Estimates, from a fitted model

Re: ML-estimated Young's modulus of LaAl0.15Ni4.85
It's 159 GPa. Subject: PdRu ML-estimated Young's modulus
Hi, the value is 300 GPa.